# Values estimated by a neural network for materials that may not exist (not simulated directly)

Within ML-r2SCAN+rVV10, the InAs(110) (F-43m)/InSe(0001) (R3m) interface (remark: this method failed a lab check) is found to have a work of separation of 0.22 J/m².

the NbP(101) (I41md)/ZrO2(100) (Pca21) interface was studied in ML-r2SCAN+rVV10 (remark: this method failed a lab check), where its work of separation equals 1.69 J/m².